Approximate values from a learned model for materials that may not exist (not first-principles results):

| Formula | Space group | Method | Reflectance (λ = 633 nm) [%] |
|---|---|---|---|
| Ca3YCd36Pd12 | P-31m | ML-r²SCAN | 73 |